formula  symmetry  system  theory  remark  acceptor ionization energy (0/-) [eV]
MnSbSe  P21/c  As on Se's site  ML-r²SCAN with HSE06 band edges  further charges may be stable  0.14
ZnGa₂Te₂S₂  No. 44  S vacancy  ML-DD-RSH-CAM  further charges may be stable  1.77
copper scandium oxide (CuScO₂)  No. 194  N at the O position  ML-r²SCAN with HSE06 band edges  further charges may be stable  0.72
Li₂SiS₃  No. 136  S-on-Si antisite defect  ML-HSE06 hybrid DFT  further charges may be stable  2.33
Ag₂CdSiTe₄  No. 121  P at the Si position  ML-r²SCAN+rVV10 with HSE06 band edges  further charges may be stable  0.93
CdGa₄Sb₄PdS₂  No. 146  Sb-on-S antisite defect  ML-HSE06 hybrid DFT  further charges may be stable  0.02
CsCdSb  P4/nmm  C on Sb's site  ML-r²SCAN+rVV10 with HSE06 band edges  further charges may be stable  0.37
magnesium pyrovanadate (Mg₂V₂O₇)  No. 2  Ge at the vanadium position  ML-HSE06 hybrid DFT  further charges may be stable  1.35
bismuth(III) sulfide (Bi₂S₃)  No. 165  Bi vacancy  ML-r²SCAN+rVV10 with HSE06 band edges  further charges may be stable  0.58
GeIrS  C2221  Br on S's site  ML-HSE06 hybrid DFT  further charges may be stable  1.07
BeSnAsP  No. 24  In at the Sn position  ML-HSE06 hybrid DFT  further charges may be stable  0.02
ordered GaAs₀.₅P₀.₅  No. 115  C at the P position  ML-r²SCAN with HSE06 band edges  further charges may be stable  0.02
AgIrPd2PtF12  I41/a  Ho on Pd's site  ML-r²SCAN with HSE06 band edges  further charges may be stable; 4f levels left out  1.76
CuPt2Se4  P2/m  As on Se's site  ML-r²SCAN with HSE06 band edges  further charges may be stable  0.00
InGa2Sb3  Cc  Mg on Ga's site  ML-r²SCAN+rVV10 with HSE06 band edges  further charges may be stable  0.01
Cu₂CoBSe₄  No. 82  Se-on-Co antisite defect  ML-r²SCAN with HSE06 band edges  further charges may be stable  0.96
RbZn₂(BO₃)Cl₂  No. 155  Li at the Zn position  ML-r²SCAN with HSE06 band edges  further charges may be stable  1.77
AgInZrTe₄  No. 62  Ag-on-In antisite defect  ML-r²SCAN with HSE06 band edges  further charges may be stable  0.03
calcium zirconate (CaZrO₃)  No. 62  Cd at the Ca position  ML-DD-RSH-CAM  further charges may be stable  6.15
Ge₃SSe₂  No. 156  S vacancy  ML-DD-RSH-CAM  further charges may be stable  0.18
Cu₂SiSe₃  No. 9  vanadium at the Cu position  ML-r²SCAN with HSE06 band edges  further charges may be stable  1.24
Ca2AuSb  Fm-3m  Sn on Sb's site  ML-r²SCAN+rVV10 with HSE06 band edges  further charges may be stable  0.00
ordered Ge₀.₂₅Si₀.₇₅O₂  No. 154  P at the Si position  ML-r²SCAN with HSE06 band edges  further charges may be stable  5.35
BaSi(PO₄)₂  No. 12  Nb at the Si position  ML-r²SCAN with HSE06 band edges  further charges may be stable  5.24